Machine-learning estimates, not calculations

* wurtzite AlN, Mn interstitial immediately neighbouring Si substituting for Al: estimated HSE06 (remark: shallow levels aren't counted) ε(+2/+1) above the valence band maximum 2.58 eV
* zinc-blende GaP, nearest-neighbour pair of Li on the Ga sublattice and a single Zn atom replacing Ga: surrogate HSE06 binding energy (Fermi level at the valence band's top) 0.36 eV
* Hf0.5Zr0.5O2 in hafnia's polar orthorhombic form, with Hf and Zr in alternate (001) planes, Mg on Zr's site next to Zn on Zr's site: estimated HSE06 binding energy (positive if they attract) (Mg_Zr(+1) + Zn_Zr(0) → Mg_Zr–Zn_Zr(+1)) 1.24 eV
* diamond-cubic Ge, 1NN complex of As on the Ge sublattice with an extra Na atom between lattice sites: ML-estimated HSE06 (remark: shallow levels aren't counted) energy of the +2/0 transition above the valence band top 0.54 eV
* diamond cubic Si, In at a Si site next to substitutional Pd on the Si sublattice: ML-predicted HSE06 defect-pair binding energy for In_Si(-1) + Pd_Si(0) → In_Si–Pd_Si(-1) 0.59 eV
* wurtzite ZnO in P63mc, Al on Zn's site next to P on Zn's site: estimated HSE06 binding energy (attraction positive) for Al_Zn(+1) + P_Zn(+3) → Al_Zn–P_Zn(+4) -1.33 eV
* HfO2 in P21/c, migration of interstitial silicon, monoclinic, charge 0: ML-r2SCAN migration enthalpy 2.31 eV
* zinc-blende GaAs, La-on-Ga substitution adjacent to Sc at a site normally held by Ga: estimated HSE06 neutral-state association energy 0.01 eV
* fluorite CaF2, nearest-neighbor pair of a Cr_i interstitial and a S_F substitution: ML-predicted HSE06 (remark: shallow levels aren't counted) E(-1/-2) − E_VBM 9.24 eV
* rhombohedral LaAlO3 in R-3c, Mg on the Al site next to a Cl_i interstitial: ML-HSE06 stabilization energy of the pair in Mg_Al(+1) + Cl_i(+2) → Mg_Al–Cl_i(+3) 0.71 eV
* bulk 2H-MoS2, complex of a Be_Mo substitution and a Ti_Mo substitution: ML-predicted HSE06 energy lowering upon pairing, Be_Mo(0) + Ti_Mo(0) → Be_Mo–Ti_Mo(0) 0.63 eV
* rock-salt MgO, Y on the Mg site paired with a Mg vacancy in charge state -1: surrogate r2SCAN migration energy 2.79 eV
* beta-Si3N4 in P63/m, As on Si's site next to P on Si's site: estimated HSE06 (remark: shallow levels aren't counted) +2/0 ionization level above the VBM 2.59 eV
* monoclinic Ga2O3, C_i defect as a nearest neighbour of the O vacancy: ML-predicted HSE06 defect-pair binding energy for v_O(0) + C_i(+1) → v_O–C_i(+1) 0.85 eV
* monoclinic ZrO2, 1NN complex of one W atom in place of a host Zr atom with substitutional Ga on the Zr site: surrogate HSE06 (remark: shallow levels aren't counted) ε(-2/-3) above the valence band maximum 5.18 eV
* YF3, Te on interstitial sites carrying total charge 0, orthorhombic: ML-estimated r2SCAN migration energy 0.58 eV
* 2H-WSe2 in P63/mmc, As on Se's site next to interstitial C: ML-predicted HSE06 pair binding energy (As_Se(-1) + C_i(+2) → As_Se–C_i(+1)) 1.55 eV
* zinc-blende GaSb in F-43m, Se on Sb's site next to Te on Sb's site: ML-HSE06 (remark: shallow levels aren't counted) +2/0 level, VBM-referenced 0.65 eV
* GeO2, 0 state of interstitial S atoms, rutile: ML-estimated r2SCAN diffusion barrier 0.96 eV
* InGaZnO4 in P2/m, Al_Zn-La_Ga pair, an ordered alloy: ML-estimated HSE06 (remark: shallow levels aren't counted) ε(+2/+1) measured down from the conduction band edge 2.93 eV
* zinc-blende SiGe in F-43m, sulfur at a silicon site beside boron replacing a silicon atom, an ordered alloy: ML-estimated HSE06 (remark: shallow levels aren't counted) transition level for 0/-1 relative to the VBM 0.98 eV
* bixbyite In2O3, Cd atom occupying an In site paired with an extra, interstitial C atom: ML-estimated HSE06 (remark: shallow levels aren't counted) +3/+1 thermodynamic level below the CBM 0.31 eV
* Si2N2O in Cmc21, complex of a single Se atom replacing N and Mg substituting for Si at nearest-neighbour separation: ML-HSE06 binding energy when E_F lies at mid-gap 2.15 eV
* 4H-SiC, Si-site W with an adjacent Si vacancy [-1]: surrogate r2SCAN activation energy for migration 3.92 eV